Surrogate-model predictions (not simulated directly):

* Co3NiIn8 (space group Pm-3m, cubic), neutral indium vacancy defect, In-rich limit: ML-r²SCAN E_form 1.59 eV
* V7O8 (space group I-42m, tetragonal), (102) facet: ML-r²SCAN electron work function 3.12 eV
* Rh(100)/AgLaOS(001) stack, coincidence cell 2: ML-r2SCAN+rVV10 (remark: this method failed a lab check) work of separation 2.25 J/m²
* β-lithium vanadium oxyphosphate: ML-r2SCAN+U and HSE06 ε(0) 9.6